Y4Ge2O7S3 (I4_1/amd, No. 141) | ML-r²SCAN shifted to the HSE06 gap | Δn(λ → ∞): 0.0076
Zr2MnAl3Ni6Pt4 (Cm) | ML-r2SCAN | mass density: 10.9 g/cm³
AlSi2Bi (Pm) | ML-r²SCAN+rVV10 | Young's modulus E: 77 GPa
CaLa7S16Br16 (C2/m) | ML-r²SCAN+rVV10 shifted to the HSE06 gap | refractive index at 589 nm for light polarized along c: 2.17
orthorhombic LaAsTe(100)/orthorhombic Ag3PSe4(010) heterojunction | ML-r²SCAN+rVV10 with HSE06 band edges | conduction band lineup (LaAsTe measured from Ag3PSe4): 0.27 eV
Ba2InZn7 (P-4m2, No. 115) | ML-r2SCAN | 13 component of the elastic stiffness tensor in Voigt notation: 40 GPa
Y2Ge2Ag (Cmmm, No. 65) | ML-r2SCAN | 11 component of the elastic stiffness tensor in Voigt notation: 137 GPa
InGaP2(001)–YPb3 interface | ML-r²SCAN with HSE06 band edges (remark: this method failed a lab check) | Schottky barrier to the valence band: 1.17 eV